Ba3Sc4O9 (R-3m), Zr on Sc's site by ML-HSE06 (remark: further charges may be stable) -> (0/-1) charge transition level above the VBM 4.6 eV
C12H12Na2O4P4 (P2_1/c) by ML-r2SCAN+rVV10 -> effective mass of electrons 4 m0